Approximate values from a learned model for materials that may not exist (not simulated directly).

compound  symmetry  theory  result
Cs5Li6CaBr11Cl2  I4/mmm, tetragonal  ML-r2SCAN+rVV10  hole mass 2.31 m_e
cubic Rb2SnCl6(100)/Rb2TeBr6(100) [Fm-3m] heterointerface, coincidence cell 3  -  ML-r2SCAN+rVV10 with HSE06 band edges  valence offset (film less substrate) -1.37 eV